Surrogate-model predictions for real and hypothetical materials

Hg3Cd3Se2S4 [No. 4] (temperature: 300) was studied in ML-r²SCAN+rVV10, where its lattice contribution to the thermal conductivity at 300 K (directional average, single isotope per element, r2SCAN + BTE) equals 0.49 W m-1 K-1.
NbCoO4 [No. 109] (evaluated at temperature T = 300 K) was studied in ML-r²SCAN+U, where its monoisotopic lattice thermal conductivity equals 10.2 W m-1 K-1.